{"compound": "Zn2OTe", "space_group": "Cm", "method": "ML-r2SCAN+rVV10", "magnetization M [Bohr magnetons per atom]": 0.00}